Estimated by a model fitted to DFT

{"compound": "LiTaO3", "space_group": "R3c", "system": "mobile interstitial N [+1], rhombohedral", "method": "ML-predicted r2SCAN", "energy barrier for diffusion (excluding formation) [eV]": 1.24}
{"compound": "2H-WSe2", "space_group": "P63/mmc", "system": "Al on W's site next to interstitial O", "method": "surrogate HSE06", "remark": "shallow levels aren't counted", "transition level above valence band (-2/-3) [eV]": 1.1}
{"compound": "ZrN", "space_group": "Fm-3m", "system": "Lu migration by the vacancy mechanism, rock-salt, on Zr's site, paired with a vacancy of Zr", "method": "estimated r2SCAN", "migration barrier [eV]": 4.07}
{"compound": "2H-AlN", "system": "Sb substituting for Al paired with the Fe_Al substitutional defect at nearest-neighbour distance", "method": "ML-HSE06", "remark": "shallow levels aren't counted", "position of the +2/+1 level above the VBM [eV]": 2.15}
{"compound": "fluorite CeO2", "system": "complex of Be in place of one Ce atom and a Be atom occupying a Ce site", "method": "estimated HSE06", "remark": "shallow levels aren't counted", "transition level above valence band (0/-2) [eV]": 1.49}
{"compound": "germanium", "system": "W at a site normally held by Ge directly beside a single Fe interstitial", "method": "surrogate HSE06", "remark": "shallow levels aren't counted", "transition level above valence band (+2/+1) [eV]": 0.29}
{"compound": "4H-SiC", "system": "complex of one Bi atom in place of a host Si atom and a single Sc atom replacing Si at nearest-neighbour separation", "method": "estimated HSE06", "neutral-state association energy [eV]": 2.57}
{"compound": "β-Si3N4", "system": "nearest-neighbor pair of Zr on the Si site and Mg replacing a Si atom", "method": "estimated HSE06", "binding energy at E_F = the valence band's top [eV]": 0.71}
{"compound": "rutile GeO2", "system": "Sr interstitial in charge state +2", "method": "estimated r2SCAN", "long-range migration barrier [eV]": 0.8}
{"compound": "bulk 2H-MoS2", "system": "complex of a P_S substitution and a Mn_i interstitial", "method": "ML-predicted HSE06", "stabilization energy of the pair in P_S(-1) + Mn_i(+1) → P_S–Mn_i(0) [eV]": 0.84}
{"compound": "monoclinic HfO2", "space_group": "P21/c", "system": "Lu on Hf's site next to a vacancy of Hf", "method": "ML-HSE06", "charge-conserving binding energy for Lu_Hf(-1) + v_Hf(+1) → Lu_Hf–v_Hf(0) [eV]": 0.6}
{"compound": "sinoite (Si2N2O)", "system": "substitutional Ti on the Si sublattice paired with interstitial F", "method": "ML-predicted HSE06", "association energy for Ti_Si(0) + F_i(+1) → Ti_Si–F_i(+1) [eV]": 0.72}